These calculated values have been blurred a little, so none is exact

monoclinic HfO2 (space group P21/c), N atom at an interstitial site next to a N atom at an interstitial site; approximate HSE06 (remark: N_i can rearrange into a lower defect); binding energy (positive if they attract) (N_i(-1) + N_i(0) → N_i–N_i(-1)) 2.68 eV
InGaZnO4 (space group P2/m), N_O-V_In pair, an ordered alloy; approximate HSE06 (remark: the host may rearrange around v_In(0)); neutral binding energy 3.56 eV
zinc-blende ZnSe, nearest-neighbor pair of a vacant selenium site and indium in place of one zinc atom; approximate HSE06; binding energy (positive if they attract) (Fermi level at the conduction band's bottom) 1.34 eV
zinc-blende SiGe (space group F-43m), Sb_Si-F_i complex, an ordered alloy; approximate HSE06 (remark: F_i can rearrange into a lower defect); fixed-charge binding energy (q = 0) 0.1 eV
α-Al2O3 (space group R-3c), Cl on O's site next to a vacancy of Al; approximate HSE06 (remark: Cl_O–v_Al can rearrange into a lower defect; v_Al can rearrange into a lower defect); energy released by the reaction Cl_O(+1) + v_Al(-2) → Cl_O–v_Al(-1) 3.05 eV
rock-salt MgO, Li substituting for Mg and substitutional Al on the Mg site side by side; approximate HSE06; binding energy (Fermi level at the valence band's top) -0.03 eV
bulk hexagonal BN, B-on-N substitution as a nearest neighbour of Si substituting for B; approximate HSE06; binding energy (positive if they attract) (between neutral defects) 2.05 eV
A-type La2O3, Y substituting for La in the first coordination shell of the Si-on-La substitution; approximate HSE06 (remark: Si_La–Y_La(-1) has rearranged away from the named sites; the host may rearrange around Si_La–Y_La(-1)); defect-pair binding energy for Si_La(-1) + Y_La(0) → Si_La–Y_La(-1) -0.31 eV
m-ZrO2, nearest-neighbor pair of Y replacing a Zr atom and Nb substituting for Zr; approximate HSE06; charge-conserving binding energy for Nb_Zr(0) + Y_Zr(-1) → Nb_Zr–Y_Zr(-1) 0.19 eV
wurtzite GaN, complex of C at a Ga site and a Zn_Ga substitution; approximate HSE06; binding energy (positive if they attract) (C_Ga(+1) + Zn_Ga(-1) → C_Ga–Zn_Ga(0)) 1.07 eV
bulk 2H-WSe2, Re on W's site next to interstitial H; approximate HSE06 (remark: the donor level of Re_W is probably too deep); energy released by the reaction Re_W(0) + H_i(0) → Re_W–H_i(0) 0.89 eV
bixbyite In2O3, nearest-neighbour configuration of the Mo-on-In substitution and an interstitial H atom; approximate HSE06; binding energy (Fermi level at the conduction band's bottom) -0.18 eV
bulk 2H-MoS2, N-on-S substitution paired with the Ta_Mo substitutional defect at nearest-neighbour distance; approximate HSE06; charge-conserving binding energy for N_S(0) + Ta_Mo(-1) → N_S–Ta_Mo(-1) -0.1 eV
diamond-cubic Ge (space group Fd-3m), S replacing a Ge atom beside substitutional S on the Ge sublattice; approximate HSE06; binding energy evaluated at mid-gap 1.94 eV
silicon, silicon vacancy paired with an extra, interstitial hydrogen atom; approximate HSE06; binding energy (attraction positive) for v_Si(0) + H_i(+1) → v_Si–H_i(+1) 1.99 eV
quartz-type GeO2, complex of yttrium on the germanium site and interstitial hydrogen; approximate HSE06 (remark: Y_Ge can rearrange into a lower defect); pair binding energy at total charge +1 1.22 eV